Every entry in this file is a machine-learned estimate of what the listed functional would return, not a calculated or measured result. Some random noise has been added.

Property: minimum segregation energy (interface minus semiconductor interior, at the most favourable site); system: Ta at an interstitial site at the interface between amorphous La0.6Al0.4O1.5 and Ge(001) (remark: an idealized interface; a learned potential made the glass); ML-estimated r2SCAN value: about -6.70 eV.
With exchange and correlation described by ML-estimated r2SCAN, the energy of segregation (dopant at the optimal interface site minus dopant in the semiconductor) for interstitial Ru at the interface that Si(001) forms with ScSb (remark: an idealized interface) is -1.6 eV.
ML-estimated r2SCAN interface segregation energy (lowest-energy interface site minus semiconductor bulk site) for Ga on a host lattice site placed at the HfGe-on-Ge(110) interface (remark: an idealized interface): -0.2 eV.
At the ML-estimated r2SCAN+rVV10 level, the impurity-modified work of separation for In(101) in contact with B-ended TaB2(0001) (aluminium diboride structure) across an interface containing 5.4 Cr atoms per square nanometre (remark: this method has passed no lab check, and failed one on pairs that react) is 2.7 J/m2.
Based on ML-estimated r2SCAN, the relaxed work of separation (cost per unit area of detaching the film, with the impurity on the more favourable face) for a film of Cu(111) on M′-fergusonite-type YTaO4(010) with 10.2 atoms of B per square nanometre at the interface (remark: not checked against measurements) is estimated at 0.74 J/m2.
The ML-estimated r2SCAN functional places the segregation energy (best interface site versus semiconductor bulk, negative values favour pile-up) for an extra Zn atom between lattice sites at the boundary between Si(001) and a film of GdSi2 (ThSi2 type) (remark: an idealized interface) at -2.2 eV.
